A fitted model's guesses for possibly hypothetical materials (not simulated directly).

When AgZnRb₂GeF₉ (P1̄, No. 2) is calculated with ML-HSE, the predicted SOC-corrected minimum direct gap is 4.6 eV.